{"compound": "Ti4Ru3Rh", "space_group": "Pmmm", "method": "ML-r²SCAN", "predicted band gap with spin-orbit coupling [eV]": 0.00}